Machine-learning estimates, not calculations

## ferroelectric orthorhombic HfO2, pair made of a B-on-Hf substitution and a P-on-O substitution
ML-HSE results
binding energy (positive if they attract) (B_Hf(-1) + P_O(+7) → B_Hf–P_O(+6)): 4.71 eV

## alpha-Al2O3 [R-3c], C on O's site next to P on Al's site
surrogate HSE results
binding energy (positive if they attract) (C_O(-1) + P_Al(+2) → C_O–P_Al(+1)): 3 eV

## tetragonal SnO, pair made of an As-on-O substitution and a F interstitial defect
ML-HSE results
binding energy (positive if they attract) (As_O(-1) + F_i(-1) → As_O–F_i(-2)): 0.03 eV

## diamond-cubic Ge [Fd-3m, #227], pair made of a substitutional C impurity and a substitutional Sb impurity
ML-estimated HSE results
binding energy (positive if they attract) (Fermi level at mid-gap): -0.05 eV